These calculated values have been blurred a little, so none is exact

Q: What does approximate HSE06 hybrid DFT give for substitutional Ga on the Si site adjacent to substitutional P on the Si site (Ga_Si–P_Si) in 4H-silicon carbide?
A: The Eb (positive = bound) for neutral defects is 3.53 eV.

Q: What does approximate HSE06 hybrid DFT give for substitutional Be on the Ga site adjacent to a vacancy on the Ga sublattice (Be_Ga–V_Ga) in hexagonal gallium(III) nitride (remark: Be_Ga–v_Ga can rearrange into a lower defect)?
A: The Eb (positive = bound) for (Be_Ga–V_Ga)³⁻ formed from Be_Ga⁻ + V_Ga²⁻ is -0.6 eV.